Machine-learning estimates, not calculations

Crystal; System; Method; Remark; +1/0 charge-state transition energy above the VBM [eV]
polar orthorhombic HfO2; Sn on Hf's site next to Y on Hf's site; surrogate HSE06; shallow levels aren't counted; 0.49